Estimates for ideal, clean interfaces

Within ML-r2SCAN+rVV10, P-6m2 WC(10-10) on P21/c MoO2(100) is found to have a work of separation (WoS) of 2.09 J/m^2. Within ML-r2SCAN+rVV10, Na(110) on WC-ended W2C(110) (ζ-Fe2N structure) (remark: this method has passed no lab check, and failed one on pairs that react) is found to have an interfacial cleavage energy of 1.52 J/m^2. Within ML-r2SCAN+rVV10, orthorhombic Pd₃S(001) deposited on W(110) (Im-3m) is found to have a work of separation (WoS) of 3.9 J/m^2. cubic Mg₂Sn(111) deposited on trigonal MgCl₂(0001) was studied in ML-r2SCAN+rVV10, where its work of separation (WoS) equals 0.18 J/m^2.